ML estimates for materials that may not exist (not simulated directly):

[ML-r2SCAN] Ag-Ga-Bi compound Ag₂Ga₂Bi in P4/mbm: resistivity times mean free path along best axis = 10.1 ×10⁻¹⁶ Ω m²
[ML-r2SCAN] Ta6Nb in R-3: resistivity times mean free path along best axis = 4.87 ×10⁻¹⁶ Ω m²
[ML-r2SCAN] Ce-Pd-Cu-Sn compound CePdCuSn₂ in I-4m2: resistivity times mean free path along best axis = 13.1 ×10⁻¹⁶ Ω m²
[ML-r2SCAN] Sr-Al compound SrAl₅ in P6/mmm: resistivity times mean free path along best axis = 9.3 ×10⁻¹⁶ Ω m²
[ML-r2SCAN] Mn-Ag compound MnAg₃ in Cmmm: resistivity times mean free path along best axis = 11.1 ×10⁻¹⁶ Ω m²
[ML-r2SCAN] Zr-Ti-Pt compound Zr₂Ti₃Pt₄ in P2₁/c: resistivity times mean free path along best axis = 22.0 ×10⁻¹⁶ Ω m²
[ML-r2SCAN] AgBe₁₂Cu₇Si in I4/mmm: resistivity times mean free path along best axis = 11.7 ×10⁻¹⁶ Ω m²
[ML-r2SCAN] La-Zn-Ag-Au compound La₂₀Zn₁₅Ag₅Au₉ in P2₁/m: resistivity times mean free path along best axis = 21.1 ×10⁻¹⁶ Ω m²
[ML-r2SCAN] Th-Ga compound Th₂Ga in I4/mcm: resistivity times mean free path along best axis = 11.6 ×10⁻¹⁶ Ω m²
[ML-r2SCAN] CaLa2In2 in P4/mbm: resistivity times mean free path along best axis = 19.7 ×10⁻¹⁶ Ω m²
[ML-r2SCAN+rVV10] AuIn₃P₂Te₂ in P-4m2: resistivity times mean free path along best axis = 381 ×10⁻¹⁶ Ω m²
[ML-r2SCAN] YCoBN in C2: resistivity times mean free path along best axis = 35.1 ×10⁻¹⁶ Ω m²
[ML-r2SCAN] titanium zirconium silicide (TiZrSi) in P-62m: resistivity times mean free path along best axis = 11.9 ×10⁻¹⁶ Ω m²
[ML-r2SCAN] Ta4W5Mo4 in C2/m: resistivity times mean free path along best axis = 9.5 ×10⁻¹⁶ Ω m²
[ML-r2SCAN] CeRhAu3 in I4mm: resistivity times mean free path along best axis = 20.3 ×10⁻¹⁶ Ω m²
[ML-r2SCAN] Pd-Pt-Ga compound Pd₂Pt₃Ga₂ in C2/m: resistivity times mean free path along best axis = 10.0 ×10⁻¹⁶ Ω m²
[ML-r2SCAN] Sr-In-Sn compound SrInSn₆ in P4/mmm: resistivity times mean free path along best axis = 14.3 ×10⁻¹⁶ Ω m²
[ML-r2SCAN] B₈FeRhSc₂ in R3m: resistivity times mean free path along best axis = 27.8 ×10⁻¹⁶ Ω m²
[ML-r2SCAN] Ag3GeGa3 in P63/m: resistivity times mean free path along best axis = 11.6 ×10⁻¹⁶ Ω m²
[ML-r2SCAN] Zr2Co2Ga in P4/mbm: resistivity times mean free path along best axis = 13.6 ×10⁻¹⁶ Ω m²
[ML-r2SCAN] Al₃Co₂CuMg₆Zn₆ in P6₃/mmc: resistivity times mean free path along best axis = 17.1 ×10⁻¹⁶ Ω m²
[ML-r2SCAN] InN₂PTi₄ in P-6m2: resistivity times mean free path along best axis = 19.9 ×10⁻¹⁶ Ω m²
[ML-r2SCAN] Au-La-Sn compound Au₃LaSn in C2/m: resistivity times mean free path along best axis = 17.1 ×10⁻¹⁶ Ω m²
[ML-r2SCAN] yttrium calcium chromium phosphide (YCaCr₂P₈) in P2/m: resistivity times mean free path along best axis = 42.6 ×10⁻¹⁶ Ω m²